Within ML-r²SCAN+U, Ca5Cr3O12I (P63) is found to have a distance to the next valence band of its spin of 0.00 eV.
NiPd2Te4 (C2/m) was studied in ML-DFT-r2SCAN, where its lowest plasma frequency equals 3.8 eV.